Estimates, from a fitted model

Table. ML-estimated forbidden gap [electron volts].
Sr2NiTaO6: 2.39
KAsS2: 2.23
AgGaTe1.9S0.1: 1.32
Dy0.9Er0.1In3S6: 1.23
GdP2SbS8: 2.33
K2EuGeS4: 2.44
CsMgGdS3: 3.92
SrNdTlTe3: 1.46
Pb0.67Ag0.33Se (Fm-3m, No. 225): 0.29
Gd8La2S15: 2.16
ZrSe0.6S1.4: 1.51
GeNd2Se4: 1.40
Cu2Mn0.9Hg0.1GeS4: 2.08
PbBr0.4Cl0.6F: 4.36
GeC (germanium carbide) (P6_3mc, No. 186): 2.80
Zn0.96Cu0.04O: 3.18